A fitted model's guesses (not calculations):

* SnW17S36 (P-6m2): ML-HSE06 predicted band gap 0.00 eV